formula, symmetry, case, functional, result
Sc3Pt4, No. 123, -, ML-r2SCAN, Pugh's ratio B/G 3.68
Mg3Ti, No. 221, -, ML-r2SCAN, ε_2 at 5 eV excluding the intraband (Drude) term 3.86
Al3Cd6Ag3Bi2O15, No. 11, -, ML-r2SCAN, Pugh's ratio B/G 3.07
La3Y3Si4Ni12, No. 147, -, ML-r2SCAN, T_D 323 K
Te3HfRh2, No. 26, -, ML-r2SCAN, reflectivity (633 nm) 43.3 %
Na4Al3Ge3O12I sodalite, -, at 300 K, ML-r2SCAN, median mean free path of heat carriers 56 nm
MnNb3Se8Cl3, Pm, -, ML-r2SCAN, lowest volume plasmon energy E_p 18.0 eV
KTl2Ga3F12, No. 166, -, ML-r2SCAN, electron effective mass along the c axis 1.41 m₀
Tl4SeS3, No. 130, -, ML-r2SCAN+rVV10, splitting between the lowest and second-lowest conduction bands 0.22 eV
Sc2Rh3In2, No. 55, -, ML-r2SCAN, longitudinal elastic wave velocity (v_l) 4.86 km/s
Ti3InGe2B15Pb6, No. 44, -, ML-r2SCAN+rVV10, cohesive energy (E_coh) 5.38 eV per atom
Na3AgAs3, No. 12, -, ML-r2SCAN, "ω_p,max 3.38 eV"